Properties predicted by machine learning (not calculations).

With ML-DFT-r2SCAN, we obtain for the (10-12) surface of Ni (P63/mmc) a surface formation energy of 2.31 J m⁻². With an ML model of a learned potential, we obtain for melt-quenched amorphous S-Se-Si-Ga (13 at.% Se, 5 at.% Si and 4 at.% Ga, balance S) a density (d) of 2.30 g cm⁻³. Calculations on the Si-terminated RuSi(111)–Mo(110) interface with ML-r²SCAN+rVV10 (remark: this method failed a lab check) yield an ideal work of separation of 4.22 J m⁻². Calculations on the Ga₀.₁₂₅Al₀.₈₇₅As/Ge₀.₈₁₂₅Si₀.₁₈₇₅ heterojunction, (001) orientation, at the in-plane lattice constant of GaAs₀.₇₅P₀.₂₅ with ML-HSE06 with spin–orbit coupling (remark: this method failed a lab check) yield a valence-band offset (Al₀.₈₇₅Ga₀.₁₂₅As minus Si₀.₁₈₇₅Ge₀.₈₁₂₅) of -0.98 eV. Calculations on a hexagonal N1 Pd2 V6(10-10) slab (P-62m, No. 189) with ML-DFT-r2SCAN yield a workfunction of 4.30 eV. Calculations on monoclinic F8 Sc2 Sr1 (C2/m, No. 12) with ML-DFT-HSE06 yield an ion-clamped dielectric constant of 2.51. Calculations on melt-quenched amorphous titanium yttrium oxide (Ti₀.₇₉Y₀.₂₁O₁.₈₉₅) with ML-r²SCAN+rVV10 (remark: a learned potential made the glass) yield a mass per unit volume of 4.26 g cm⁻³. With ML-r²SCAN+U, we obtain for triclinic Ba1 Mn16 O32 (P1, No. 1) an estimated bandgap of 0.63 eV. With ML-r²SCAN+rVV10, we obtain for monoclinic Br2 I4 S2 Sn1 U1 (P2₁/m, No. 11) an enthalpy of formation of -0.80 eV atom⁻¹. Calculations on C8H14Cl2Cu2N4Te2 (P21/c) with ML-r²SCAN+rVV10 yield an electron effective mass m* of 5.1 m_e. Calculations on a monoclinic Ba1 Fr1 S4 Sb1(1 0 -1) slab (P2₁/m, No. 11) with ML-DFT-r2SCAN yield an ionisation energy of 4.81 eV. With ML-r²SCAN+rVV10, we obtain for triclinic C₁₈H₄₆Cl₂W₂O₂Si₂ (P-1, No. 2) an effective mass of a hole (m*_h) of 22.1 m_e.